Calculated results with some random noise added

HfO2 in Pca21, F on O's site next to Si on Hf's site by approximate HSE (remark: some electrons of F_O–Si_Hf(-2) may be the host's own; some electrons of F_O–Si_Hf(-3) may be the host's own) → (2-/3-) level relative to the valence band maximum 5.48 eV